Machine-learning estimates, not calculations

ML-estimated r²SCAN+rVV10 predicts that an AuSn(0001)/Pt3Te4(0001) junction has a work of separation of 0.67 J/m². ML-estimated r²SCAN+rVV10 gives I-42d CdGeAs2(100) on I-42d AgAlS2(101) a work of separation of 0.71 J/m². ML-estimated r²SCAN+rVV10 gives R-3m CuInO2(01-12) on Cmc21 Zn2PN3(100) a work of separation of 0.9 J/m². ML-estimated r²SCAN+rVV10 gives a Mo2GaC(10-10)/AuSn4(001) junction a work of separation of 1.44 J/m². ML-estimated r²SCAN+rVV10 predicts that a Ta3AlC2(0001)/BaO(100) junction (remark: this method failed a lab check: work of separation) has a work of separation of 1.19 J/m². ML-estimated r²SCAN+rVV10 gives a Ni2In3(01-11)/Cu2GeSe3(010) junction (remark: this method failed a lab check: work of separation) a work of separation of 1.2 J/m². ML-estimated r²SCAN+rVV10 gives a HfTe5(010)/Ta2AlC(0001) junction a work of separation of 1.97 J/m². ML-estimated r²SCAN+rVV10 predicts that a CuTe(001)/RuO2(110) junction has a work of separation of 0.47 J/m².